Calculated results with some random noise added

- diamond cubic silicon (Fd-3m), substitutional Bi impurity next to a substitutional Bi impurity: approximate HSE06 (+/0) charge transition level below the CBM 0.82 eV